Estimates, from a fitted model

Columns: ML-estimated thermal conductivity κ [W/mK]; ML-estimated bulk modulus [GPa]; ML-estimated Debye temperature Θ_D [K]; ML-estimated Young modulus [GPa]; ML-estimated enthalpy of formation from the elements [eV per atom]
DyGa3Cl12: 0.90 12.1 156 14.7 -1.7
Eu2S3: 1.92 81 264 85 -2.2
Ga2CuSi2O8: 3.93 97 493 131 -2.4
Sr0.96Cd0.04Cu2Sb2: 20.4 65 231 58 -0.50
Mg0.95Cu0.05B2: 92 144 1007 268 -0.23
Sr3Sc2Pt3O12: 3.44 148 396 176 -2.3
Cs3Bi2Br3F6: 0.388 20.6 151 25.7 -2.2
Cs2Se: 0.78 13.8 114 15.3 -1.3
Zn0.83Cd0.17S: 5.2 73 313 79 -1.0
Cs4CdBr6 (R-3c): 0.372 12.1 114 16.5 -1.9
La(CrO2)3: 3.68 175 548 224 -2.8
YTe2Cl7: 0.83 15.1 156 19.3 -1.4
SrNdHf3F17: 1.69 52 291 69 -4.1
Al0.31In0.69As: 6.5 64 274 80 -0.38
Ca0.75Mg0.25SiN2Gd0.02O0.03: 6.3 155 712 214 -1.5
ZnBiSO: 1.44 68 228 72 -1.0
Lu6Hf6TcO23: 2.07 173 421 218 -3.6
Cu8SnS6: 0.96 72 269 67 -0.31
Nd(GaO2)3: 4.93 149 473 174 -2.7
ZrNiIn (F-43m): 12.6 128 326 167 -0.54
ErTlS3: 1.25 43.5 203 54 -1.3
Si5Ga6: 5.1 76 387 114 -0.02
Na2Te3Ti (C2/m): 0.68 22.9 168 31.2 -0.9
Ga2Fe: 3.23 125 401 160 -0.16